Estimated by a model fitted to DFT

I-42d SiO2(110) on R-3m BaSiF6(10-10) by surrogate r2SCAN+rVV10 => work of separation 1.29 J/m²
Fm-3m ScS(100) on I4/mcm CuAl2(211) by surrogate r2SCAN+rVV10 => work of separation 1.35 J/m²
V₃Si (110) on top of DyH₂ (111) by surrogate r2SCAN+rVV10 => work of separation 2.53 J/m²
CsF (100) on top of CoF₂ (100) by surrogate r2SCAN+rVV10 => work of separation 0.33 J/m²
α-W (110) on top of Be₂C (111) by surrogate r2SCAN+rVV10 (remark: this method failed a lab check: work of separation) => work of separation 1.88 J/m²
ThRh₃ (110) on top of YScO₃ (001) by surrogate r2SCAN+rVV10 (remark: this method failed a lab check: work of separation) => work of separation 2.22 J/m²
Mo₂C (101) on top of LiCl (100) by surrogate r2SCAN+rVV10 (remark: this method failed a lab check: work of separation) => work of separation 0.89 J/m²
HoRh (110) on top of TiSi (210) by surrogate r2SCAN+rVV10 => work of separation 2.81 J/m²
Cu₃Al (100) on top of BaSi₂O₅ (100) by surrogate r2SCAN+rVV10 (remark: this method failed a lab check: work of separation) => work of separation 0.42 J/m²
Pm-3m ZrIr3(111) on R-3m As(0001) by surrogate r2SCAN+rVV10 => work of separation 2.36 J/m²
Ni₅Ge₃ (110) on top of Pd₂Si (10-10) by surrogate r2SCAN+rVV10 => work of separation 3.31 J/m²
Fddd TiSi2(010) on Cmcm TaB(111) by surrogate r2SCAN+rVV10 => work of separation 3.79 J/m²